The numbers that follow are not calculations or measurements: all are machine-learned estimates of what the specified method would give. Some random noise has been added.

Evaluating the interfacial work of separation for β-gallia-type Al2O3(100) coated with Ta(110), with N at 6.1 atoms per nm² at the boundary (remark: not checked against measurements) with ML-r2SCAN gives 0.4 J/m².
In ML-r2SCAN, the relaxed separation work (lower of the values for leaving the impurity on the film or on the substrate) associated with a layer of Ta(110) on a substrate of MgO(110) with 5.7 B atoms per square nanometre sandwiched between them (remark: not checked against measurements) is 2.4 J/m².
With the ML-r2SCAN functional, the impurity-modified work of separation for a film of Ag(001) on Sr-terminated SrHfO3(010) with C at a dose of 3.0e14 cm^-2 at the interface (remark: not checked against measurements) works out to about 0.0 J/m².
When the La(111)-on-CaF2(110) interface carrying 8.8e14 atoms/cm² of Zr (remark: not checked against measurements) is treated with ML-r2SCAN, the film-substrate work of separation (including relaxation, with the impurity remaining on the surface where it is more stable) is 1.0 J/m².
Property: relaxed separation work; system: a layer of Cu(001) on a substrate of Ta-terminated TaB2(0001) with 0.90 ML of Al sandwiched between them (remark: not checked against measurements); ML-r2SCAN value: 3.14 J/m².
For Pd(111) deposited over an amount of B equivalent to 0.78 ML on S-terminated Ti2SC(0001) (remark: not checked against measurements), ML-r2SCAN gives the relaxed separation work as 1.5 J/m².
For a film of Ag(001) on CaF2(111) with Cl at 0.45 monolayer coverage at the interface (remark: this method failed a lab check: a work of adhesion's change between two substrates), the relaxed work of adhesion expected from ML-r²SCAN+rVV10 is 0.38 J/m².
This section concerns CaMoO4(112) coated with Pb(111), with 3.4 atoms of C per square nanometre at the boundary (remark: not checked against measurements), whose work of separation (relaxed separated slabs minus the joined interface, per unit area, with the impurity on its preferred side) in ML-r2SCAN is about 0.2 J/m².
Based on ML-r2SCAN, the interfacial work of separation for the Os(0001)-on-Nb2O5(111) interface carrying C impurities at 9.9e14 cm⁻² (remark: not checked against measurements) is estimated at 1.11 J/m².
For the interface between Tl(0001) and Si2N2O(110) containing 2.0 atoms of F per square nanometre (remark: not checked against measurements), the impurity-modified work of separation expected from ML-r2SCAN is about 1.0 J/m².
The entry for an overlayer of RuAl(110) on Mo2C(111) with an amount of C equivalent to 0.21 ML at the buried interface (remark: this method has passed no lab check, and failed one on pairs that react) records the ML-r²SCAN+rVV10 relaxed interfacial work of separation as about 3.9 J/m².
The relaxed work of separation obtained with ML-r²SCAN+rVV10 for Mo-terminated Mo3Si(001) coated with Sb(0001), with H impurities at 6.3e14 cm⁻² at the boundary (remark: this method has passed no lab check, and failed one on pairs that react) is 1.3 J/m².
